{"compound": "Ti5Se4 (100) contact to WO3 (001), coincidence cell 2", "method": "ML-r2SCAN+rVV10 with HSE06 band edges", "remark": "this method failed a lab check", "electron barrier [eV]": -0.74}
{"compound": "RaCaO2", "space_group": "Pnma", "system": "radium interstitial (Ra_i)", "method": "ML-HSE06", "remark": "further charges may be stable", "transition level above valence band (+1/0) [eV]": 3.95}
{"compound": "Mo8Hg2C7", "space_group": "P3m1", "method": "ML-r2SCAN", "plasma energy in r2SCAN [eV]": 3.61}
{"compound": "TiRu3S8", "space_group": "Immm", "system": "S migration by the vacancy mechanism, path: the easiest", "method": "ML-r2SCAN on a learned potential's paths", "migration barrier [eV]": 1.32}
{"compound": "Fe3Zn2Ga", "space_group": "I4/mmm", "method": "ML-r2SCAN", "plasma frequency [eV]": 5.30}
{"compound": "MgSc3AlPtS9", "space_group": "P1", "method": "ML-r2SCAN", "mean electron effective mass [m_e]": 1.20}
{"compound": "a-Ta0.46Si0.35La0.19O1.633N0.335", "method": "ML-r2SCAN", "remark": "a learned potential made the glass", "formation energy [eV/atom]": -2.75}
{"compound": "Y3In", "space_group": "P4/mmm", "method": "ML-r2SCAN", "shear modulus [GPa]": 30.1}
{"compound": "Na2Sb(Ge5O5)2·6H2O", "space_group": "P-1", "method": "ML-r2SCAN+U+rVV10", "predicted band gap [eV]": 1.98}
{"compound": "amorphous La44Al33Si15Mg8 oxide", "method": "ML-r2SCAN+rVV10", "remark": "a learned potential made the glass", "density [g/cm³]": 4.70}
{"compound": "Ca2Ac3In2Pd3Pt6Au4", "space_group": "Pnma", "method": "ML-r2SCAN", "shear modulus [GPa]": 32.5}
{"compound": "Ag2CdGeTe4", "space_group": "I-42m", "system": "lithium-on-cadmium substitution (Li_Cd)", "method": "ML-DD-RSH-CAM", "remark": "further charges may be stable", "transition level above valence band (0/-1) [eV]": 0.02}